At the ML-r2SCAN+rVV10 level, CdTe(110) on top of Cu2ZnSnS4(001) (remark: this method failed a lab check) shows an ideal work of separation of 0.51 J m-2.
According to ML-r2SCAN+rVV10, Sr2SnS4(010) on top of ZnO(11-20) (remark: this method failed a lab check) has an ideal work of separation of 0.89 J m-2.
According to ML-r2SCAN+rVV10, As2Te3(201) on top of Bi2O2Se(103) (remark: this method failed a lab check) has an ideal work of separation of 0.35 J m-2.
At the ML-r2SCAN+rVV10 level, Pm-3m KZnF3(100) on C2/c LuNbO4(010) (remark: this method failed a lab check) shows an ideal work of separation of 1.12 J m-2.
At the ML-r2SCAN+rVV10 level, monoclinic MoTe2(001) on top of WSe2(0001) (remark: this method failed a lab check) shows an ideal work of separation of 0.32 J m-2.
At the ML-r2SCAN+rVV10 level, Cu2MgSiS4(010) on top of IrGe(101) (remark: this method failed a lab check) shows an ideal work of separation of 1.08 J m-2.
At the ML-r2SCAN+rVV10 level, Fm-3m SrF2(111) on R-3 SrPdF6(01-12) (remark: this method failed a lab check) shows an ideal work of separation of 0.56 J m-2.
At the ML-r2SCAN+rVV10 level, YN(100) on top of K(110) (remark: this method failed a lab check) shows an ideal work of separation of 0.41 J m-2.
According to ML-r2SCAN+rVV10, ZnP2(001) on top of monoclinic MoTe2(001) (remark: this method failed a lab check) has an ideal work of separation of 0.39 J m-2.
According to ML-r2SCAN+rVV10, Cmc21 BaZnF4(010) on I-42d SiO2(101) (remark: this method failed a lab check) has an ideal work of separation of 1.63 J m-2.
At the ML-r2SCAN+rVV10 level, Ar(111) on top of AlP(110), coincidence cell 2 (remark: this method failed a lab check) shows an ideal work of separation of 0.12 J m-2.
At the ML-r2SCAN+rVV10 level, ZnAl2S4(100) on top of Si(100), coincidence cell 3 (remark: this method failed a lab check) shows an ideal work of separation of 1.47 J m-2.
According to ML-r2SCAN+rVV10, Re(0001) on top of Fe(100) (remark: this method failed a lab check) has an ideal work of separation of 4.75 J m-2.
At the ML-r2SCAN+rVV10 level, Pnma GdGaO3(001) on Fm-3m Co2MnSn(100) (remark: this method failed a lab check) shows an ideal work of separation of 2.47 J m-2.
According to ML-r2SCAN+rVV10, Ia-3 Ho2O3(110) on Fm-3m NaCl(110) (remark: this method failed a lab check) has an ideal work of separation of 0.92 J m-2.
According to ML-r2SCAN+rVV10, Sr3BiN(100) on top of BeO(10-10) (remark: this method failed a lab check) has an ideal work of separation of 1.21 J m-2.